## MgZr2TiN (magnesium zirconium titanium nitride) (#123), point defect Va_Ti[0], Ti-rich growth conditions
ML-r²SCAN results
E_f: 2.9 eV

## Zr3AgN (zirconium silver nitride) (#63), point defect Va_N[0], N-rich growth conditions
ML-r²SCAN results
E_f: 4.7 eV

## Ti5GaP3 (P63/mcm), neutral P vacancy, P-rich
ML-r²SCAN results
E_f: 3.8 eV

## Sr3Re7Te3O32 (#2), point defect Va_O[0], O-rich growth conditions
ML-r²SCAN results
E_f: 2.5 eV

## RbK5Ag4Se10 (rubidium potassium silver selenide) (#82), point defect Va_Ag[0], Ag-rich growth conditions
ML-r2SCAN+rVV10 results
E_f: 0.8 eV

## Ba-Pt-Zn compound BaPtZn (#194), point defect Va_Ba[0], Ba-rich growth conditions
ML-r²SCAN results
E_f: 2.7 eV

## SrCu2GeS4 (#5), point defect Va_S[0], S-rich growth conditions
ML-r2SCAN+rVV10 results
E_f: 1.9 eV

## Ir5Sb4 (Cmce), neutral Ir vacancy, Ir-rich
ML-r2SCAN+rVV10 results
E_f: -0.1 eV

## Mg4ZrScRh2 (R3m), neutral Mg vacancy, Mg-rich
ML-r²SCAN results
E_f: 0.9 eV

## BiIn3S6 (bismuth indium sulfide) (#62), point defect Va_S[0], S-rich growth conditions
ML-HSE06+D3 results
E_f: 2.1 eV

## Ti20AlGa3Sb12 (titanium aluminum gallium antimonide) (#119), point defect Va_Ti[0], Ti-rich growth conditions
ML-r²SCAN results
E_f: 0.1 eV

## Sr2NiH6 (strontium nickel hydride) (#225), point defect Va_Ni[0], Ni-rich growth conditions
ML-r²SCAN results
E_f: 1.9 eV

## KHfPS5 (P1), neutral K vacancy, K-rich
ML-r²SCAN results
E_f: 4.3 eV

## Zn6TlO8 (zinc thallium oxide) (#225), point defect Va_O[0], O-rich growth conditions
ML-r²SCAN results
E_f: 0.3 eV

## Cr-Ga compound CrGa2 (#63), point defect Va_Cr[0], Cr-rich growth conditions
ML-r²SCAN results
E_f: 0.6 eV

## BiSbO4 (#60), point defect Va_O[0], O-rich growth conditions
ML-r²SCAN results
E_f: 3.0 eV